Properties predicted by machine learning for materials that may not exist:

Calculations on orthorhombic PaTaO5 (space group Pbcm, orthorhombic) with ML-hybrid DFT (HSE06) yield a predicted E_gap of 4.3 eV. Calculations on orthorhombic InCuHfSe3 (space group Cmcm, orthorhombic) (300 K) with ML-DFT (r2SCAN) yield an isotopically pure lattice thermal conductivity of 0.9 W/mK. Calculations on tetragonal Ba4Mo3O10 (space group I4/mmm, tetragonal) with ML-r2SCAN+U yield a m_h of 2.0 m_e. Calculations on a neutral Br vacancy in BeHBr (space group Cmc21) (Br-rich) with ML-r2SCAN+rVV10 yield a formation enthalpy of 4.1 eV. With ML-r2SCAN with HSE06 band edges, we obtain for Nd on Hg's site in FrNdHgPoTe2 (space group Cmcm) (in the growth that favours it most) (remark: further charges may be stable) a defect formation energy at mid-gap of 1.6 eV. With ML-DFT (r2SCAN), we obtain for monoclinic Rb5Ta12N20 (2 2 1) (space group C2/m, monoclinic) a WF of 2.4 eV. With ML-hybrid DFT (HSE06), we obtain for tetragonal Ca3CeO5 (space group I4/mcm, tetragonal) an ion-clamped dielectric constant of 3.9. Calculations on amorphous Ge46Sb18S36 with ML-r2SCAN+D3 (remark: a learned potential made the glass) yield an energy of formation of -0.1 eV/atom. With ML-DFT (r2SCAN), we obtain for Ta3Lu deposited on a-Al2O3, with 4.5 interfacial O atoms per nm² (remark: a learned potential made the glass; this method failed a lab check) an eWF of 3.6 eV. Calculations on TiAl3/InP (110) with ML-DFT (r2SCAN) yield an areal energy density of the interface of 0.9 J m-2. With ML-BEEF-vdW, on RPBE's structures, we obtain for cubic Ti2Co6C (3 1 1) (space group Fm-3m, cubic) a ΔE_ads of S* (DFT, BEEF-vdW) of -3.0 eV. With ML-DFT (r2SCAN), we obtain for tetragonal Pd9Ni2Zn (space group P4/mmm, tetragonal) a Drude plasma frequency of 4.8 eV. With ML-hybrid DFT (HSE06), we obtain for the (10-1) surface of C16H19NO2 (space group P21) (from the bulk band edges) a VBM depth below vacuum of 5.9 eV. Calculations on amorphous W41B31Si28 oxide with ML-r2SCAN+rVV10 (remark: a learned potential made the glass) yield a Young's modulus of 38 GPa. Calculations on ZnS0.3125Te0.6875/InP on InP(001) with ML-HSE06+SOC (remark: this method failed a lab check) yield a CBO (InP − ZnS0.3125Te0.6875) of -0.6 eV. Calculations on tetragonal Mg2ZrCu (1 1 6) (space group I4/mmm, tetragonal) with ML-DFT (r2SCAN) yield a γ_surf of 1.4 J m-2. Calculations on the interface of SrTiO3 with CaTiO3, coherently strained to (001)-oriented SrTiO3 with an ML model of a dielectric-dependent hybrid+SOC (remark: this method failed a lab check) yield a CBO (CaTiO3 − SrTiO3) of 0.2 eV. With ML-hybrid DFT (HSE06), we obtain for vanadium on the Hf site in triclinic HfTiO4 (space group P-1, triclinic) (remark: further charges may be stable) a (1+/0) charge transition level above the VBM of 1.9 eV. With ML-DFT (r2SCAN), we obtain for hexagonal Rh2Be6B (space group P-62m, hexagonal) a predicted E_gap of 0.0 eV. Calculations on the a-Ga0.6Ta0.4O1.9–SiGe interface with ML-r2SCAN with hybrid band edges (remark: a learned potential made the glass; this method failed a lab check) yield a conduction band offset (Ga0.6Ta0.4O1.9 minus SiGe) of 1.0 eV. With ML-DFT-PBEsol, we obtain for orthorhombic Co2NiGa8 (space group Cmmm, orthorhombic) a shear modulus G of 51 GPa. With ML-DFT (r2SCAN), we obtain for trigonal Ta3Pd8Al (space group P3m1, trigonal) a shear modulus G of 68 GPa. Calculations on rhombohedral CaPd3 (space group R-3m, rhombohedral) with ML-DFT (r2SCAN) yield a bulk modulus of 116 GPa. With ML-DFT (r2SCAN), we obtain for monoclinic MgIn10Ga2P2Au (space group C2/m, monoclinic) a predicted E_gap of 0.0 eV.